Properties predicted by machine learning for known or invented materials (not first-principles results).

[ML-r2SCAN shifted to the HSE06 gap + spin-orbit coupling] rhombohedral NdZrPa2SeO8 (R-3m): photon energy hν at the 10 per micron onset of direct absorption = 2.34 eV
[ML-r2SCAN+rVV10 shifted to the HSE06 gap] triclinic AuC3N2H6S (P-1): photon energy hν at the 10 per micron onset of direct absorption = 4.32 eV
[ML-r2SCAN+rVV10 shifted to the HSE06 gap] tetragonal NaAgGa2Te4 (I-4): photon energy hν at the 10 per micron onset of direct absorption = 2.57 eV
[ML-r2SCAN shifted to the HSE06 gap] Ba2Cu(AsO4)2 (C2/m): photon energy hν at the 10 per micron onset of direct absorption = 4.92 eV
[ML-r2SCAN+rVV10 shifted to the HSE06 gap] CsBiSnCl6 (P312): photon energy hν at the 10 per micron onset of direct absorption = 4.37 eV
[ML-r2SCAN+U shifted to the HSE06 gap] triclinic CaBiTeO5 (P-1): photon energy hν at the 10 per micron onset of direct absorption = 3.58 eV
[ML-r2SCAN+U shifted to the HSE06 gap] tetragonal CuFeTe4O10 (P42/nbc): photon energy hν at the 10 per micron onset of direct absorption = 4.05 eV
[ML-r2SCAN shifted to the HSE06 gap] tetragonal KCuBr2F (I4/mcm): photon energy hν at the 10 per micron onset of direct absorption = 2.40 eV
[ML-r2SCAN shifted to the HSE06 gap] triclinic K4Na4Zr2Zn2PtO12 (P-1): photon energy hν at the 10 per micron onset of direct absorption = 4.77 eV
[ML-r2SCAN shifted to the HSE06 gap] hexagonal PrPO4 (P6222): photon energy hν at the 10 per micron onset of direct absorption = 7.82 eV
[ML-r2SCAN+rVV10 shifted to the HSE06 gap] monoclinic In2NpBr4Cl2 (C2/m): photon energy hν at the 10 per micron onset of direct absorption = 3.31 eV
[ML-r2SCAN+rVV10 shifted to the HSE06 gap] S14H12F2Te2 (Cm): photon energy hν at the 10 per micron onset of direct absorption = 2.77 eV
[ML-r2SCAN+rVV10 shifted to the HSE06 gap] rhombohedral Cs4Ac3LaS8 (R-3m): photon energy hν at the 10 per micron onset of direct absorption = 3.98 eV
[ML-r2SCAN+U shifted to the HSE06 gap] triclinic SrCrFeGeP3O13 (P-1): photon energy hν at the 10 per micron onset of direct absorption = 5.73 eV
[ML-r2SCAN+rVV10 shifted to the HSE06 gap] tetragonal FrPb2F5 (I4/mmm): photon energy hν at the 10 per micron onset of direct absorption = 5.20 eV
[ML-r2SCAN+U shifted to the HSE06 gap] monoclinic SrCr(PO4)2 (C2/m): photon energy hν at the 10 per micron onset of direct absorption = 2.02 eV
[ML-r2SCAN+rVV10 shifted to the HSE06 gap] MgNa4S7 (P-3m1): photon energy hν at the 10 per micron onset of direct absorption = 3.84 eV
[ML-r2SCAN+rVV10 shifted to the HSE06 gap] cubic NaZn3GaSe5 (P213): photon energy hν at the 10 per micron onset of direct absorption = 3.53 eV
[ML-r2SCAN shifted to the HSE06 gap] orthorhombic K2Li3LaTlF11 (Cmce): photon energy hν at the 10 per micron onset of direct absorption = 6.34 eV
[ML-r2SCAN shifted to the HSE06 gap + spin-orbit coupling] monoclinic C2H8Cl2CoN4S2 (Cc): photon energy hν at the 10 per micron onset of direct absorption = 4.42 eV
[ML-r2SCAN+U+rVV10 shifted to the HSE06 gap] rhombohedral TaSnH4Cl6 (R3): photon energy hν at the 10 per micron onset of direct absorption = 3.14 eV
[ML-r2SCAN shifted to the HSE06 gap] LaZr2N3O (I41/amd): photon energy hν at the 10 per micron onset of direct absorption = 2.57 eV
[ML-r2SCAN+rVV10 shifted to the HSE06 gap] orthorhombic AlNH3F3 (Pbca): photon energy hν at the 10 per micron onset of direct absorption = 10.20 eV
[ML-r2SCAN shifted to the HSE06 gap] rhombohedral Fr2K2Ta2S6O (R3m): photon energy hν at the 10 per micron onset of direct absorption = 3.44 eV